# Surrogate-model predictions for possibly hypothetical materials

## TbMg4Re4 in P42/n
ML-r2SCAN results
ΔH_f: 0.01 eV atom⁻¹